Estimated by a model fitted to DFT

3C-SiC, K(i)-Cl(i) associate by estimated HSE06 (remark: shallow levels aren't counted) -> E(2+/0) - E_VBM 1.57 eV
baddeleyite-type HfO2, Y(Hf)-P(Hf) associate by ML-predicted HSE06 -> binding energy of the complex (neutral defects, energy cost of separating the pair) 4.37 eV
CaF2 (space group Fm-3m), N on F's site next to interstitial Ca by ML-estimated HSE06 (remark: shallow levels aren't counted) -> E(5+/4+) - E_VBM 1.31 eV
zinc-blende CdTe (space group F-43m), C on Te's site next to O on Te's site by surrogate HSE06 (remark: shallow levels aren't counted) -> E_CBM - E(2+/0) 1.47 eV
Si, Si(i)-Li(i) associate by ML-estimated HSE06 -> binding energy of the complex ((Li(i)–Si(i))^3+ from Li(i)^1+ + Si(i)^2+, energy cost of separating the pair) -0.4 eV
monoclinic InGaZnO4 (space group P2/m), Mg(Ga)-Fe(Ga) associate, an ordered alloy by surrogate HSE06 -> binding energy of the complex ((Fe(Ga)–Mg(Ga))^0 from Fe(Ga)^0 + Mg(Ga)^0, energy cost of separating the pair) 0.47 eV
tetragonal TiO2 (space group P4_2/mnm), Pt diffusing interstitially, rutile, 4+ charge state by surrogate HSE06 -> migration barrier 1.69 eV
rhombohedral LaAlO3 (space group R-3c), Cu(i)-Re(La) associate by surrogate HSE06 (remark: shallow levels aren't counted) -> E(1−/2−) - E_VBM 4.9 eV
hexagonal La2O3, Hf(La)-C(La) associate by estimated HSE06 -> binding energy of the complex ((C(La)–Hf(La))^3+ from C(La)^2+ + Hf(La)^1+, energy cost of separating the pair) 0.47 eV
alpha-Al2O3, O(i)-Re(Al) associate by ML-predicted HSE06 (remark: shallow levels aren't counted) -> E(3+/2+) - E_VBM 0.95 eV
ZnTe, Pt diffusing interstitially, 2+ charge state by surrogate HSE06 -> migration barrier 0.85 eV
zinc-blende ZnS (space group F-43m), Ga on S's site next to a vacancy of Zn by estimated HSE06 (remark: shallow levels aren't counted) -> E(3+/1+) - E_VBM 0.46 eV
GaN, Zr(Ga)-Zn(Ga) associate by ML-HSE06 -> binding energy of the complex ((Zn(Ga)–Zr(Ga))^0 from Zn(Ga)^1- + Zr(Ga)^1+, energy cost of separating the pair) 0.57 eV
cubic C (space group Fd-3m), C-vacancy-assisted migration of C-site Mg, diamond-cubic, 2- charge state by ML-estimated r²SCAN -> migration barrier 7.89 eV
AlN, Sc(Al)-Mg(Al) associate by ML-HSE06 -> binding energy of the complex (E_F at the VBM, energy cost of separating the pair) 0.04 eV
cubic Y2O3 (space group Ia-3), C on O's site next to La on Y's site by ML-predicted HSE06 -> binding energy of the complex (E_F at midgap, energy cost of separating the pair) 0.34 eV
ZnO, Cu diffusing interstitially, 2+ charge state by ML-r²SCAN -> migration barrier 0.53 eV
Pt, Pt-vacancy-assisted migration of Pt-site In by estimated r²SCAN -> migration barrier 1.62 eV
Rh, Rh-vacancy-assisted migration of Rh-site O by ML-predicted r²SCAN -> migration barrier 1.1 eV
MgO, C diffusing interstitially, 2+ charge state by ML-estimated r²SCAN -> migration barrier 2.08 eV
tetragonal GeO2 (space group P4_2/mnm), In diffusing interstitially, rutile, 1+ charge state by ML-r²SCAN -> migration barrier 0.57 eV
diamond-cubic Ge (space group Fd-3m), Au on Ge's site next to interstitial N by estimated HSE06 -> binding energy of the complex (neutral defects, energy cost of separating the pair) 1.22 eV
baddeleyite (ZrO2), In(Zr)-Ba(Zr) associate by ML-HSE06 (remark: shallow levels aren't counted) -> E(0/1−) - E_VBM 0.83 eV
alpha-quartz SiO2 (space group P3221), Br on O's site next to Se on O's site by ML-HSE06 (remark: shallow levels aren't counted) -> E(1+/1−) - E_VBM 5.51 eV
cuprite Cu2O, Mn(i)-Nb(Cu) associate by ML-estimated HSE06 (remark: shallow levels aren't counted) -> E(1+/0) - E_VBM 1.7 eV
zinc-blende Si0.5Ge0.5, Co(i)-Y(Si) associate, an ordered alloy by ML-HSE06 -> binding energy of the complex (E_F at midgap, energy cost of separating the pair) 0.63 eV
GaP, O diffusing interstitially, 2- charge state by estimated r²SCAN -> migration barrier 1.76 eV
hexagonal Si3N4 (space group P6_3/m), Pd diffusing interstitially, β-phase, 2+ charge state by ML-predicted HSE06 -> migration barrier 0.5 eV
molybdenite (MoS2) (space group P6_3/mmc), pair made of interstitial vanadium and interstitial Be by ML-HSE06 -> binding energy of the complex (neutral defects, energy cost of separating the pair) 0.92 eV
tetragonal SnO, Ge(Sn)-F(O) associate by ML-estimated HSE06 -> binding energy of the complex ((F(O)–Ge(Sn))^1+ from F(O)^1+ + Ge(Sn)^0, energy cost of separating the pair) 0 eV
CuAu-I ordered InGaAs2 (space group P-4m2), interstitial As next to interstitial vanadium (V, which isn't a vacancy), an ordered alloy by surrogate HSE06 -> binding energy of the complex ((As(i)–vanadium(i))^1+ from As(i)^1+ + vanadium(i)^1+ + e⁻, energy cost of separating the pair) 0.67 eV
rutile SnO2 (space group P4_2/mnm), Mg(Sn)-F(O) associate by ML-predicted HSE06 -> binding energy of the complex (neutral defects, energy cost of separating the pair) 3.07 eV